Predictions of a model fitted to DFT for possibly hypothetical materials (not calculations).

ML-DFT-r2SCAN run on CaSnO3 [P4], neutral oxygen monovacancy (VO), O-rich finished: E_f = 4.48 eV
ML-TASK run on LiHfPtIn [F-43m] finished: estimated bandgap = 1.55 eV
ML-DFT-r2SCAN run on Cu2Rh3TaS8 [P4mm] finished: effective hole mass = 1.54 m_0
ML-DFT-r2SCAN run on Ga4Th3O12 [P4/nbm] finished: estimated bandgap = 4.01 eV